# Estimates from a network trained on simulations for materials that may not exist (not first-principles results)

Calculations on hexagonal CaPo (calcium polonide) (space group P6₃mc) with ML-r2SCAN+rVV10 yield a directionally averaged lattice thermal conductivity κl at 300 K for a monoisotopic composition (Peierls–Boltzmann equation, r2SCAN) of 1.89 W/m-K.